Values estimated by a neural network for real and hypothetical materials (not simulated directly)

| compound | symmetry | case | functional | result |
|---|---|---|---|---|
| yttrium silver antimonide YAgSb2 | P4/nmm | (001) slab | an ML model of the study of adsorption in HSE06 (starting from r2SCAN's structures) | ΔE_N* (HSE06) 0.53 eV |
| platinum palladium silicide PtPdSi | Pnma | (210) slab | an ML model of the study of adsorption in HSE06+D4 (starting from r2SCAN's structures) | O adsorption energy (HSE06+D4) 0.22 eV |
| intermetallic Zr4Ga5(103) surface | I4/mmm | - | an ML model of the study of adsorption in HSE06 (starting from r2SCAN+rVV10's structures) | energy of adsorption of CO from the Heyd–Scuseria–Ernzerhof (HSE06) functional -2.48 eV |
| Hf2N2Po | P63/mmc | (0001) surface | an ML model of the study of adsorption in HSE06+D4 (starting from r2SCAN's structures) | H adsorption energy (HSE06+D4) -0.66 eV |
| ordered Hf0.75Ti0.25N(10-10) surface | P6_3/mmc | - | an ML model of the study of adsorption in HSE06 (starting from r2SCAN's structures) | ΔE_S* (HSE06) -2.78 eV |
| intermetallic VCo5(001) surface | P2/m | - | ML-RPBE | O adsorption energy (RPBE) -0.27 eV |
| gold sulfide AuS2 | Pa-3 | (100) slab | ML-RPBE | H adsorption energy (RPBE) -0.04 eV |
| BaEr2Se4 | Pnma | (101) surface | ML-RPBE | H adsorption energy (RPBE) 0.64 eV |
| intermetallic Ti3Al3Zn2(001) surface | I4/m | - | ML-RPBE | H adsorption energy (RPBE) -0.31 eV |
| Y2H3 | I4/mmm | (105) surface | ML-RPBE | RPBE-calculated adsorption energy E_ads for COOH -2.05 eV |
| intermetallic Lu2Tc3Ga(0001) surface | P6_3/mmc | - | ML-DFT-r2SCAN | energy of nitrogen adsorption with the regularized-restored SCAN (r²SCAN) functional -1.32 eV |
| sodium iron germanide NaFe4Ge2 | P4_2/mnm | (111) slab | an ML model of the study of adsorption in HSE06 (starting from r2SCAN's structures) | ΔE_S* (HSE06) -2.02 eV |
| radium scandium zinc oxide RaSc2ZnO5 | I4/mcm | (102) slab | an ML model of the study of adsorption in HSE06 (starting from r2SCAN's structures) | energy of adsorption of NH3 from the Heyd–Scuseria–Ernzerhof (HSE06) functional -0.99 eV |
| Co2Ni3Sb | P63/m | (10-10) surface | an ML model of the study of adsorption in HSE06 (starting from r2SCAN's structures) | ΔE_H* (HSE06) -0.70 eV |
| calcium lutetium niobium silicide Ca3Lu3Nb6Si8 | Cmmm | (010) slab | ML-RPBE | O adsorption energy (RPBE) -1.52 eV |
| zirconium molybdenum nitride ZrMoN | P4/nmm | (100) slab | an ML model of the study of adsorption in HSE06 (starting from r2SCAN's structures) | ΔE_O* (HSE06) -2.08 eV |
| intermetallic FeRu6In5(010) surface | Cmmm | - | ML-RPBE | S adsorption energy (RPBE) -1.58 eV |
| intermetallic Sc2Pd5Bi3(001) surface | Pm | - | ML-DFT-r2SCAN | energy of sulfur adsorption with the regularized-restored SCAN (r²SCAN) functional -1.28 eV |
| Co2Ni3Pd14Pb2Se18(310) surface | Fdd2 | - | ML-DFT-r2SCAN | energy of hydrogen adsorption with the regularized-restored SCAN (r²SCAN) functional -0.22 eV |
| ordered InSb0.125P0.875(110) surface | F-43m | - | an ML model of the study of adsorption in HSE06 (starting from r2SCAN's structures) | ΔE_O* (HSE06) 0.76 eV |
| calcium strontium telluride CaSr4Te3 | Cmmm | (201) slab | ML-RPBE | N adsorption energy (RPBE) -0.59 eV |
| La3Nb2P2N4(001) surface | I4/mmm | - | ML-BEEF-vdW, on RPBE's structures | ΔE_ads of Cl* (DFT, BEEF-vdW) -0.70 eV |
| MoCuSi | Pnma | (210) surface | an ML model of the study of adsorption in HSE06+D4 (starting from r2SCAN's structures) | O adsorption energy (HSE06+D4) -0.79 eV |
| lithium rhodium oxide LiRh3O6 | I4_1/amd | (001) slab | ML-RPBE | O adsorption energy (RPBE) 2.29 eV |